Estimates, from a fitted model

For each compound: ML-estimated electrical resistivity [μΩ cm]; ML-estimated ΔH_f [eV/atom]
CePtIn3.46Zn0.54 | 40.1 -0.63
EuF2Si2 | 132 -2.3
YCrP3 | 147 -0.9
Zr3Bi4As2 | 139 -0.63